Estimates for ideal, clean interfaces

MAX-phase Ti2AlN(0001)/monoclinic Pt3Si(10-1) interface / ML-predicted r²SCAN+rVV10 / ideal work of separation: 5 J m-2
pyrochlore Ca2Ta2O7(100)/SiO2(001) (P41212) interface / ML-predicted r²SCAN+rVV10 / ideal work of separation: 2.6 J m-2
GeO2(101) (rutile type)–Hf(0001) interface / ML-predicted r²SCAN+rVV10 (remark: this method failed a lab check: a work of adhesion's change between two substrates) / ideal work of separation: 6.5 J m-2
Rh(111) on VC(001) (rock salt structure) / ML-predicted r²SCAN+rVV10 (remark: this method has passed no lab check, and failed one on pairs that react) / ideal work of separation: 3.5 J m-2
orthorhombic Ag3PSe4(010)/rhombohedral KYS2(0001) interface / ML-predicted r²SCAN+rVV10 / ideal work of separation: 0.4 J m-2
rhombohedral CaPdF6(01-12)/cubic Rb2Se(111) interface / ML-predicted r²SCAN+rVV10 / ideal work of separation: 0.9 J m-2
trigonal BaMg2Sb2(10-11)/orthorhombic RuGa2(111) interface / ML-predicted r²SCAN+rVV10 / ideal work of separation: 1.3 J m-2
fcc Pd(110)/rhombohedral NaYS2(0001) interface / ML-predicted r²SCAN+rVV10 (remark: this method failed a lab check: work of separation) / ideal work of separation: 1 J m-2
tetragonal Nb3Si2(100)/CsCl-type YbIn(110) interface / ML-predicted r²SCAN+rVV10 / ideal work of separation: 2.5 J m-2
P4/nmm NdOCl(001) on F-43m GaP(111)A / ML-predicted r²SCAN+rVV10 / ideal work of separation: 0.3 J m-2
tetragonal ZrSiS(001)/L12 Ni3Si(110) interface / ML-predicted r²SCAN+rVV10 / ideal work of separation: 2.3 J m-2
C15 HfMo2(110)/orthorhombic Sr2SnS4(100) interface / ML-predicted r²SCAN+rVV10 (remark: this method failed a lab check: work of separation) / ideal work of separation: 2.4 J m-2
tetragonal Pt3Ge(211)/orthorhombic SiSe2(010) interface / ML-predicted r²SCAN+rVV10 (remark: this method failed a lab check: work of separation) / ideal work of separation: 0.7 J m-2
orthorhombic Ag2SO4(011)/hexagonal SrP(10-10) interface / ML-predicted r²SCAN+rVV10 / ideal work of separation: 2 J m-2
rhombohedral Y2C(0001)/4H-CdBr2(0001) interface / ML-predicted r²SCAN+rVV10 (remark: this method failed a lab check: work of separation) / ideal work of separation: 1.8 J m-2
tetragonal SnF4(001)/cubic MgSe2(100) interface / ML-predicted r²SCAN+rVV10 / ideal work of separation: 0.3 J m-2